| Formula | Space group | Case | Theory | Remark | Result |
|---|---|---|---|---|---|
| Sr₃Rh deposited on amorphous HfO₂ | - | - | ML-r2SCAN | a learned potential made the glass | W_sep (unrelaxed) 2.4 J m-2 |
| amorphous Fe45Ti41P14 oxide | - | - | ML-r²SCAN with HSE06's shift | a learned potential made the glass; this method failed a lab check | predicted Tauc optical gap 4.1 eV |
| CaGe₀.₅Zr₀.₅O₃/PbTiO₃ on AgSbO₃(001) | - | - | an ML model of a dielectric-dependent hybrid + SOC | this method failed a lab check | valence band offset Ev(CaZr₀.₅Ge₀.₅O₃) − Ev(PbTiO₃) -1.7 eV |
| LiSnF3 | Pnma | - | ML-HSE06 | - | predicted band gap 4.7 eV |
| SnO₂(100)/OsSb₂(010) interface | - | - | ML-r²SCAN+rVV10 with HSE06 band edges | - | valence band offset Ev(SnO₂) − Ev(OsSb₂) -2.5 eV |
| amorphous Co₇₃Mo₂₇ | - | - | ML-r2SCAN | a learned potential made the glass; the modulus is about 15% above a fully relaxed glass's | modulus of elasticity 170 GPa |
| MgCl₂(0001)/BAs(111)B interface | - | - | ML-r²SCAN+rVV10 with HSE06 band edges | - | valence band offset Ev(MgCl₂) − Ev(BAs) -3.8 eV |
| RbCdTiCl₆ | Cc, no. 9 | - | ML-r²SCAN+U+rVV10 | - | bulk modulus B0 19 GPa |
| LaSc5Ru4 | P4/mmm | - | ML-r2SCAN | - | plasma frequency ωp 4.6 eV |
| LuLa3O6 | C2 | - | ML-r2SCAN | without LO-TO splitting | highest phonon wavenumber at q = 0 (without LO–TO splitting) 544 cm-1 |
| La6Gd2O11 | P-3m1 | Gd vacancy | ML-HSE06 | further charges may be stable | (0/1-) defect level above the top of the valence band 0.4 eV |
| CdAs₂O₆(101̄1)/MgO₂H₂(0001) interface | - | - | ML-r²SCAN+rVV10 | this method failed a lab check | work of separation per unit area 0.4 J m-2 |
| Fe₁₃Co₃ | Amm2, no. 38 | (113) facet | ML-r2SCAN | - | surface formation energy 2.7 J m-2 |
| Fe4NiB2 | R-3m | - | ML-r2SCAN | - | formation energy -0.1 eV per atom |
| ZrSe₂ monolayer/NbS₂ | - | - | ML-r²SCAN+rVV10 | - | Wad (unrelaxed) 0.3 J m-2 |
| amorphous (Bi₂O₃)₀.₄₃₁(Lu₂O₃)₀.₂₉₃(ZrO₂)₀.₂₇₆ | - | - | ML-r²SCAN+rVV10 | a learned potential made the glass | modulus of elasticity 68 GPa |
| CdSiAs₂ | I4̄2d, no. 122 | point defect Si_{Cd} | an ML model of the study of a defect (r²SCAN, against HSE06's band edges) | further charges may be stable | formation energy of the defect with the Fermi level at mid-gap, under growth conditions that favour it 1.7 eV |
| Si(110)/NbPd₃ interface | - | - | ML-r2SCAN | - | interfacial energy -0.1 J m-2 |
| Fe3Co4Si | P4/mmm | neutral Fe vacancy, Fe-rich | ML-r2SCAN | - | formation energy 1.8 eV |
| RaCo₂(PO₄)₂ | R3̄, no. 148 | for T = 300 K | ML-r²SCAN+U | - | κL (isotopically pure) 4 W m-1 K-1 |
| LaInO₃/CaGeO₃ on La₀.₅Bi₀.₅ScO₃(001) | - | - | an ML model of a dielectric-dependent hybrid + SOC | this method failed a lab check | conduction band offset Ec(CaGeO₃) − Ec(LaInO₃) -1.9 eV |
| N in Al at 750 K | - | - | ML-r2SCAN | - | ΔG_seg at grain boundaries -0.3 eV |
| CoF₂ | P4₂/mnm, no. 136 | for T = 300 K | ML-r²SCAN+U | - | κL (isotopically pure) 11 W m-1 K-1 |
| BeSiAsP | Cc, no. 9 | point defect Rh_{P} | ML-HSE06 | further charges may be stable | (0/1-) defect level above the top of the valence band 1.1 eV |
| amorphous (ZrO₂)₀.₄₂₇(SiO₂)₀.₃₅₄(Al₂O₃)₀.₁₂₂(B₂O₃)₀.₀₉₈ | - | - | ML-r²SCAN+rVV10 | a learned potential made the glass | modulus of elasticity 91 GPa |
| ZnInGaTeS₃ | P1, no. 1 | (11̄0) facet | ML-r²SCAN+rVV10 | - | surface formation energy 0.6 J m-2 |
| YbHf₆VAs₄C₄ | P3m1, no. 156 | - | ML-r2SCAN | - | shear modulus μ 104 GPa |
| Sc₈O₇ | Fm3̄m, no. 225 | - | ML-PBEsol | - | electron-phonon resistivity at 300 K 57 micro-ohm cm |
| amorphous HfZnO3 on GaAs | - | - | ML-r²SCAN with hybrid band edges, after melting in r²SCAN | this method failed a lab check | conduction band offset (CBO, HfZnO₃ relative to GaAs) 1.2 eV |
| crystalline LuTi on amorphous ZrO2 | - | - | ML-r2SCAN | a learned potential made the glass | W_sep (unrelaxed) 5.0 J m-2 |
| Rb₃AgTe₂ | P2₁/c, no. 14 | - | ML-r²SCAN+rVV10 | - | shear modulus μ 5 GPa |
| amorphous (PbO)₀.₆₄₆(ZnO)₀.₃₁₂(Nb₂O₅)₀.₀₄₂ | - | - | ML-r²SCAN+rVV10 | a learned potential made the glass | mass per unit volume 7.5 g/cm3 |